Formula	Space group	System	Method	Remark	Result
YTaO4	P2/c	fluorine-for-oxygen substitution (F(O)), in the growth that favours it most	ML-r2SCAN with HSE06 band edges	further charges may be stable	ΔHf (EF = E_VBM + Eg/2) -0.8 eV
BaGa2Se2S2	Cccm	-	ML-HSEsol	-	static relative permittivity 9